Output of a DFT surrogate for materials that may not exist (not calculations):

## Al₃Cu₂Pt in P2₁
ML-DFT-r2SCAN results
shear modulus: 77 GPa